A fitted model's guesses for real and hypothetical materials.

formula  space group  functional  result
LiMg3SbO6  R-3c  ML-DFT (r2SCAN)  electronic part of the relative permittivity (εel) 3.20
Zn2BiF7  P63/m  ML-DFT (r2SCAN)  r2SCAN high-frequency relative permittivity 2.73
hexagonal Hf2N2S  P6_3/mmc, No. 194  ML-hybrid DFT (HSE06)  electronic part of the relative permittivity (εel) 7.38
Sr3Al6Ni4Sn2Te20  P-1  ML-DFT (r2SCAN)  electronic part of the relative permittivity (εel) 10.2